Surrogate-model predictions

monoclinic HfO2, Re substituting for Hf immediately neighbouring Nb substituting for Hf by ML-estimated HSE06 (remark: shallow levels aren't counted) -> energy of the +4/+3 transition above the valence band top 1.75 eV
TiO2, substitutional Be on the Ti sublattice diffusing with a Ti vacancy carrying total charge -6, rutile by surrogate HSE06 -> hopping barrier for long-range diffusion 1.42 eV
β-Ga2O3 (C2/m), Ba on the Ga sublattice paired with Cl on the O sublattice at nearest-neighbour distance by ML-HSE06 (remark: shallow levels aren't counted) -> transition level above valence band (+1/0) 0.96 eV
wurtzite GaN, single Mn atom replacing Ga in the first coordination shell of Na substituting for Ga by ML-predicted HSE06 -> binding energy in the neutral charge state 1.83 eV
Y2O3, diffusing Hf interstitials, q = +2, bixbyite by ML-r2SCAN -> migration barrier 2.15 eV
wurtzite ZnO, vacancy on the zinc site beside scandium substituting for zinc by estimated HSE06 -> binding energy of the complex formed via Sc_Zn(+1) + v_Zn(0) → Sc_Zn–v_Zn(+1) 0.32 eV
hexagonal lanthana, vanadium hopping between interstitial positions, charge state +3 by ML-r²SCAN -> migration barrier 1.63 eV
Si (silicon), complex formed by a monovacancy and the vanadium interstitial by estimated hybrid DFT (HSE06) -> pairing energy for V$_{Si}$ (q = 0) + vanadium$_{i}$ (q = +1) → (V$_{Si}$-vanadium$_{i}$) (q = +1) (energy cost of separating the pair) 2.42 eV